Learned estimates of DFT results for real and hypothetical materials:

Sc3Ge (space group P42/n), (100) surface | ML-DFT-r2SCAN | work function φ 3.25 eV
Cl1 La1 O3 Se1 (space group C2/m, monoclinic) | ML-DFT-r2SCAN | effective hole mass 3.6 m_0